Machine-learning estimates, not calculations

polar orthorhombic HfO2, interstitial C atom directly beside the Te-on-O substitution by estimated HSE06 → binding energy (positive if they attract) (Te_O(0) + C_i(-2) → Te_O–C_i(-2)) 0.64 eV
zinc-blende GaAs, Se on As's site next to interstitial O by ML-estimated HSE06 → charge-neutral pair binding energy 0.11 eV
θ-Al2O3, complex of a Ta_Al substitution and a Cu_i interstitial by ML-estimated HSE06 → binding energy (positive if they attract) (between neutral defects) 1.55 eV
B4 ZnO, Ag_Zn-V_Zn pair by ML-HSE06 → binding energy for Ag_Zn(0) + v_Zn(0) → Ag_Zn–v_Zn(0) 0.8 eV
anatase (TiO2), nearest-neighbor pair of Si on the Ti site and F on the O site by ML-HSE06 → pair binding energy at total charge +1 0.07 eV
monoclinic ZrO2, nearest-neighbor pair of Nb on the Zr site and K at a Zr site by ML-HSE06 → complex binding energy with E_F at mid-gap 0.89 eV
crystalline InGaZnO4, with Ga and Zn ordered in rows, complex of La substituting for Ga and Sr at a Ga site by surrogate HSE06 → binding energy (positive if they attract) (La_Ga(0) + Sr_Ga(0) → La_Ga–Sr_Ga(0)) 0.26 eV
Hf0.5Zr0.5O2 in hafnia's polar orthorhombic form, with Hf and Zr in alternate (001) planes, Si occupying one Zr site and the K-on-Hf substitution on neighbouring sites by ML-predicted HSE06 → E_B (neutral) 1.74 eV